Approximate values: calculated results with some random noise added.

According to approximate HSE06, the binding energy (positive if they attract) (between neutral defects) for the Oᵢ–Hᵢ center in α-aluminum oxide (R3̄c) equals about 2.82 eV.
The predicted transition level above valence band (+2/-2) for C on O's site next to Si on Zr's site in monoclinic ZrO2 (P21/c), using approximate r2SCAN, is 2.72 eV.
System: an In2Se3-oct/MoO₃ van der Waals heterostructure (remark: unreliable, as it has next to no gap); functional: approximate r²SCAN+rVV10 with HSE06 band edges; electron barrier from the lower sheet into the upper: about 1.0 eV.
The binding energy (positive if they attract) (F_O(-1) + F_O(+1) → F_O–F_O(0)) for the F_O–F_O center in wurtzite beryllia (P6₃mc), according to approximate r2SCAN, is 1.53 eV.
In the approximate r2SCAN description of Be in place of Al, Ga or In at the interface of In0.5Al0.5P on In0.5Ga0.5P(001) (1.55×10¹⁴ per cm²), the segregation energy (from the interior of In0.5Ga0.5P) is -0.01 eV.
For the segregation energy from the bulk for Se for Si in the film (site 1, with 2 Ti and 4 Si as neighbours) at a contact of amorphous Ti0.50Si0.50 on Si, wide sample 2, the approximate HSE06 + spin-orbit coupling value is about -1.87 eV.
For the upper bound on the migration barrier (in all three dimensions) of Ca diffusing interstitially in monoclinic zirconium dioxide (P2₁/c, doubly positive), approximate r2SCAN yields about 2.24 eV.
With exchange and correlation described by approximate PBE0, the metastable transition level above valence band (+1/0) for Ca on Ga's site next to N on O's site in β-Ga2O3 (C2/m) (remark: Ca_Ga–N_O(+1) has rearranged away from the named sites; the host may rearrange around Ca_Ga–N_O(+1)) is 2.7 eV.
Within approximate HSE06 + spin-orbit coupling, the electron barrier from the first layer into the second for Si₀.₂₅Ge₀.₇₅/Si₀.₀₉₃₇₅Ge₀.₉₀₆₂₅, pseudomorphic on Si₀.₂₅Ge₀.₇₅(001) comes to about 0.0 eV.
The approximate r²SCAN+rVV10 with HSE06 band edges result for the valence offset (film less substrate) of SrMg₂N₂(0001) on top of ZnRh₂O₄(111) is 1.00 eV.
We report the approximate HSE06 segregation energy (from the interior of Al0.5Ga0.5As) for Be incorporated on Al or Ga sites at the Al₀.₅Ga₀.₅As/GaAs(001) heterojunction interface (1.56×10¹⁴ per cm²) as -0.16 eV.
The entry for CdPSe3 on In2Se3-tet (remark: this method failed a lab check: barrier for holes) records the approximate r²SCAN+rVV10 with HSE06 band edges hole barrier from the lower sheet into the upper as about 0.8 eV.
